Crystal	Space group	Method	Result
MnTiSnO6	P42nm	ML-r2SCAN+U+rVV10	lead of parallel spins over the best other order -2 meV per magnetic atom
Rb2MgSiSe4	P4_2/nbc	ML-r2SCAN+rVV10	distance to the next conduction band 0.89 eV
Ta4Ti3Mn	P4/mmm	ML-r²SCAN	rms Fermi velocity 3.53 ×10⁵ m/s
Zn2Hf3Ag2	Cmmm	ML-r²SCAN	mean interband ε2 from 800 to 2500 nm 42.8